Surrogate-model predictions (not calculations).

- Sr3W2O9 (10-11) (No. 167): ML-DFT-r2SCAN E_SS − E_V (filled surface states) 0.203 eV